Machine-learning estimates, not calculations

At the ML-HSE06 level, Si on Hf's site next to interstitial Fe in monoclinic HfO2 (P21/c) (remark: shallow levels aren't counted) shows a transition level above valence band (+4/+3) of 1.01 eV. At the surrogate HSE06 level, a defect pair of an Ag-on-C substitution and a vanadium-on-Si substitution in 4H-SiC shows a binding energy (positive if they attract) (Ag_C(0) + vanadium_Si(0) → Ag_C–vanadium_Si(0)) of 1.9 eV.